- trigonal Ca3 Nb4 O14 Sr1 (space group P3m1): ML-DFT (r2SCAN) wavenumber of the most intense infrared band 158 cm^-1
- CaTi2ThC (space group P4/mmm): ML-DFT (r2SCAN) mean acoustic wave velocity 3.37 km s⁻¹
- amorphous Al74P10B8Hf8 oxide: ML-r2SCAN+rVV10 (remark: a learned potential made the glass) average coordination number of the cations 4.57
- orthorhombic Al1 Au3 La3 (space group Cmcm): ML-DFT (r2SCAN) spectral reflectance R(λ) at 550 nm 62.0 %
- monoclinic Cl8 Li1 Na1 Y2 (space group C2/m): ML-r2SCAN+rVV10 shifted to the HSE06 gap estimated offset of the absorption onset above the band gap 0.321 eV
- rhombohedral Al10 Ti1 Zn1 Zr3 (space group R3m): ML-DFT (r2SCAN) T_lum (film thickness 10 nm) 16.0 %
- monoclinic F8 Lu2 Sr1 (space group Cm): ML-DFT (r2SCAN) band gap Eg neglecting spin-orbit coupling (r2SCAN) 7.63 eV
- HfIrC (space group P3m1): ML-DFT (r2SCAN) reflectance trough wavelength 490 nm
- tetragonal As4 Ge1 Mg2 Sn1 (space group I-4), point defect v_{As}: ML-hybrid DFT (HSE06) (remark: further charges may be stable) (+/0) donor level below the conduction band 1.02 eV
- AlS (space group P-6m2): ML-r2SCAN+rVV10 shifted to the HSE06 gap linear absorption coefficient (direct transitions, 589 nm) 0.0 per μm
- trigonal C7H3N2KO6 (space group P3_121): ML-r2SCAN+rVV10 vibrational free energy F_vib at T = 100 K 156.9 meV/atom
- orthorhombic Co1 Tl3 V4 (space group Pmmm): ML-DFT (r2SCAN) B/G 2.12
- C5Li3BrTeSe (space group P21/c): ML-r2SCAN+rVV10 VB1–VB2 splitting 0.012 eV
- PbS(110) grown on SrIn2P2(0001): ML-r2SCAN+rVV10 minimum distance across the interface d_min 2.54 Å
- orthorhombic Mn1 O7 Ra2 Si2 (space group Aea2): ML-r2SCAN+U and HSE06 largest effective transverse piezoelectric coefficient of a clamped film 0.171 C m⁻²
- ZrFe2Co3As6 (space group C2/m): ML-DFT (r2SCAN) C44 79.9 GPa
- MgCu5 (space group P6/mmm): ML-DFT (r2SCAN) resistivity × MFP along the best axis 6.9 ×10⁻¹⁶ Ω m²
- HfSiNb (space group P-31m): ML-r2SCAN+rVV10 C12 132 GPa
- K2CO2 (space group Ibam): ML-r2SCAN shifted to the HSE06 gap birefringence Δn at 589 nm 0.169
- orthorhombic Ge2 Ni1 Y1 (space group Immm): ML-DFT (r2SCAN) reflectance at the dip 45.0 %
- monoclinic Bi2 O9 Tm3 Y1 (space group P2_1): ML-hybrid DFT (HSE06) reflectance R (hν < Eg) 0.120
- tetragonal N1 Ni6 Pd2 V4 Zr12 (space group P-4m2): ML-DFT (r2SCAN) imaginary part of the interband dielectric function at 5 eV 9.7
- rhombohedral Br6 Cd1 Rb4 (space group R-3c): ML-r2SCAN+rVV10 ΘD from the first moment of the phonon DOS 155 K
- CaSr5Pt6 (space group Cmmm): ML-DFT (r2SCAN) T_lum (film thickness 10 nm) 33.8 %